Surrogate-model predictions

We ran surrogate HSE06 on Zn replacing a Si atom beside S in place of one O atom in α-quartz SiO2 and found that its binding energy for all-neutral constituents is 4.07 eV.
When phosphorus at a hafnium site beside lanthanum on the hafnium site in monoclinic HfO2 is calculated with estimated HSE06 (remark: shallow levels aren't counted), the 0/-2 level, VBM-referenced is 4.34 eV.
When Ti(i) [+2] in zinc-blende ZnSe is calculated with ML-estimated r2SCAN, the hopping barrier for long-range diffusion is 1.24 eV.
We ran ML-estimated HSE06 on O in place of one C atom next to an extra, interstitial Cl atom in cubic diamond (C) and found that its fixed-charge binding energy (q = 0) is 4.46 eV.
We ran ML-HSE06 on a nearest-neighbor pair of interstitial Co and Ti on the B site in h-BN (P63/mmc) and found that its energy released by the reaction Ti_B(+1) + Co_i(+2) → Ti_B–Co_i(+3) is -1.22 eV.
We ran surrogate HSE06 on a complex of B substituting for Si and Nb replacing a Si atom in β-Si3N4 and found that its binding energy of the pair in charge state -1 is 0.38 eV.
When vacancy-mediated bromine diffusion in Al2O3 (R-3c) (corundum, on O's site, paired with a vacancy of O, charge +1) is calculated with ML-HSE06, the hopping barrier for long-range diffusion is 4.94 eV.
We ran surrogate HSE06 on Sc replacing a Ga atom paired with a C atom at an interstitial site in β-Ga2O3 (C2/m) (remark: shallow levels aren't counted) and found that its ε(+2/+1) − E_V is 2.31 eV.
We ran ML-predicted HSE06 on substitutional Ni on the Ga sublattice next to a vacancy on the Ga site in CuAu-I ordered InGaAs2 (P-4m2) (an ordered alloy) (remark: shallow levels aren't counted) and found that its transition level above valence band (-1/-2) is 0.2 eV.
We ran ML-estimated r2SCAN on Co migration by the interstitial mechanism in SiC (P63mc) (4H, charge +1) and found that its migration enthalpy is 2.24 eV.
When I on O's site next to Na on Sn's site in romarchite (SnO) is calculated with estimated HSE06, the pair binding energy (I_O(+1) + Na_Sn(-1) + h⁺ → I_O–Na_Sn(+1)) is 0.79 eV.
We ran surrogate HSE06 on a nearest-neighbor pair of Zn substituting for Al and As at a N site in 2H-AlN (remark: shallow levels aren't counted) and found that its +2/+1 charge-state transition energy above the VBM is 1.08 eV.